Rough figures, taken from calculations and perturbed at random.

Approximate r²SCAN unrelaxed work of adhesion for the interface between crystalline Nb₃MoN₄ and amorphous HfO₂, interfacial oxygen 2 nm⁻² (remark: a learned potential made the glass): 3.8 J/m².
Using approximate r2SCAN+rVV10, we find that the rigid work of separation for monolayer WSSe (S side down) on an Al(111) electrode is 0.05 J/m².
Note that the approximate r2SCAN+rVV10 rigid work of separation for monolayer GeSe on a Ni(111) electrode (remark: the sheet didn't stay whole) is about 2.28 J/m².
The approximate r²SCAN unrelaxed work of adhesion for the interface between Al and amorphous HfO₂ (remark: a learned potential made the glass) is about 1.5 J/m².
Approximate r2SCAN+rVV10 puts the rigid work of separation for monolayer WSSe (S side down) on Co(0001) at 0.98 J/m².
The short answer is that the approximate r²SCAN unrelaxed work of adhesion for crystalline Zr3MoC4 on amorphous Al2O3 with 4.5 O/nm² between them (remark: a learned potential made the glass) is about 3.4 J/m².
